Estimated by a model fitted to DFT

| Formula | Space group | System | Theory | Migration barrier [eV] |
|---|---|---|---|---|
| 4H-silicon carbide | P6₃mc, no. 186 | interstitial Zr (Zrᵢ) diffusion, singly positive | surrogate r2SCAN | 2.19 |
| zinc-blende gallium phosphide | F4̄3m, no. 216 | interstitial Ta (Taᵢ) diffusion, singly positive | ML-estimated r2SCAN | 1.61 |
| zinc-blende boron nitride | F4̄3m, no. 216 | vacancy-mediated Sr diffusion on the B sublattice, net charge -4 | ML-predicted r2SCAN | 3.64 |
| rock-salt titanium carbide | Fm3̄m, no. 225 | vacancy-mediated Re diffusion on the Ti sublattice | ML-predicted r2SCAN | 5.19 |